Output of a DFT surrogate for known or invented materials.

| Compound | Space group | System | Functional | Median mean free path (MFP) of heat-conducting phonons [nm] |
|---|---|---|---|---|
| In₂GaP₃ | I-4m2 | evaluated at temperature T = 300 K | ML-r2SCAN+rVV10 | 431 |
| YYbO₃ | Pnma | evaluated at temperature T = 300 K | ML-r2SCAN | 25.5 |
| TlPbTiTaS₆ | P2₁/m | evaluated at temperature T = 300 K | ML-r2SCAN+rVV10 | 4.5 |
| MnVI₂O₇ | Pc | evaluated at temperature T = 300 K | ML-r2SCAN+U | 13.6 |
| CH3O7PrS | P43 | at 300 K | ML-r2SCAN | 11.3 |
| CrSH | Pmmn | evaluated at temperature T = 300 K | ML-r2SCAN+rVV10 | 80 |
| SrFe2Co3TeO12 | R-3 | at 300 K | ML-r2SCAN+U | 22.1 |
| Lu2MnPS7 | Pmmn | at 300 K | ML-r2SCAN+rVV10 | 33.3 |
| BaSr₂Mn₂ZnO₈ | P-1 | evaluated at temperature T = 300 K | ML-r2SCAN+U | 15.3 |
| Sr₉Ti₃Se₅S₁₀ | Pm | evaluated at temperature T = 300 K | ML-r2SCAN+rVV10 | 16.4 |
| Zr₃TlCuSe₄S₃ | Cmcm | evaluated at temperature T = 300 K | ML-r2SCAN+rVV10 | 6.2 |
| MgZn₇TeO₁₁ | Cm | evaluated at temperature T = 300 K | ML-r2SCAN | 80 |
| Sc₃InS₆ | P-1 | evaluated at temperature T = 300 K | ML-r2SCAN | 28.2 |
| aluminium antimonide | - | evaluated at temperature T = 300 K | ML-r2SCAN+rVV10 | 363 |
| CaGa₂PdO₆ | R3 | evaluated at temperature T = 300 K | ML-r2SCAN | 42 |
| Al₅Cr₃Ga₁₀O₂₇ | Cmc2₁ | evaluated at temperature T = 300 K | ML-r2SCAN | 159 |
| Mn₃TiO₄F₂ | C222₁ | evaluated at temperature T = 300 K | ML-r2SCAN+U | 25.4 |
| half-Heusler HoNiSb | - | evaluated at temperature T = 300 K | ML-r2SCAN+rVV10 | 32.1 |
| La₂SnTe₅Br₂O₁₄ | Pbam | evaluated at temperature T = 300 K | ML-r2SCAN | 10.4 |
| Ca₂HAuO₄ | C2/m | evaluated at temperature T = 300 K | ML-r2SCAN | 33.0 |
| MgBe8P6 | Cm | at 300 K | ML-r2SCAN+rVV10 | 24.6 |
| ThTi₃Si₇Ni₂N₁₆ | Pmmm | evaluated at temperature T = 300 K | ML-r2SCAN | 48 |
| Sc2W2O7 | C2/c | at 300 K | ML-r2SCAN+U | 56 |
| K₂NaGaAs₂ | Ibam | evaluated at temperature T = 300 K | ML-r2SCAN+rVV10 | 19.0 |